Estimated by a model fitted to DFT

Compound & Space group & Case & Functional & Result \\
\hline
bixbyite Y2O3 & - & nearest-neighbor pair of a tungsten atom occupying an yttrium site and silicon at an yttrium site & ML-HSE06 & binding energy (positive if they attract) (Si_Y(+1) + W_Y(+1) → Si_Y–W_Y(+2)) 0.57 eV \\
Ga$_2$O$_3$ & C2/m, no. 12 & vanadium diffusing interstitially, β-phase, charge state +2 & estimated r²SCAN & migration barrier 0.96 eV \\
α-quartz GeO2 & P3121 & nearest-neighbor pair of Cu replacing a Ge atom and substitutional Al on the Ge sublattice & estimated HSE06 & binding energy (Fermi level at the conduction band's bottom) -1.9 eV \\
SiC & F-43m & Bi hopping via vacancies, 3C, on C's site, paired with a vacancy of C, charge +2 & ML-estimated r2SCAN & rate-limiting migration barrier 6.5 eV \\